ML-r²SCAN+rVV10 with HSE06 band edges predicts that a Se-site vacancy in triclinic Cs₂GeMn₃SSe₅ [P1] (remark: further charges may be stable) has a (0/1-) acceptor level above the valence band of 2.0 eV.